Surrogate-model predictions

* LaCu2(0001) (P6/mmm) on a Cu6Sn5(001) (C2/c) substrate: ML-estimated r2SCAN+rVV10 work of separation 2.51 J m-2
* TiB2(10-11) (P6/mmm) on an Al(100) (Fm-3m) substrate: ML-estimated r2SCAN+rVV10 work of separation 2.88 J m-2
* AlAs(100) (F-43m) on a Th2N2Te(102) (I4/mmm) substrate: ML-estimated r2SCAN+rVV10 work of separation 1.33 J m-2
* Zn(0001) (P63/mmc) on a Ta2Se3(10-1) (P21/m) substrate: ML-estimated r2SCAN+rVV10 work of separation 0.58 J m-2
* Na2HgO2(001) (I4/mmm) on an Ar(100) (Fm-3m) substrate: ML-estimated r2SCAN+rVV10 work of separation 0.08 J m-2
* Nb3Al2C(100) (P4132) on a Ta(100) (Im-3m) substrate: ML-estimated r2SCAN+rVV10 work of separation 4.36 J m-2
* KNdS2(0001) (R-3m) on a MoS2(0001) (R3m) substrate: ML-estimated r2SCAN+rVV10 work of separation 0.26 J m-2
* K(110) on a C40-type TaSi2(10−11) substrate: ML-estimated r2SCAN+rVV10 (remark: this method has passed no lab check, and failed one on pairs that react) work of separation 1.02 J m-2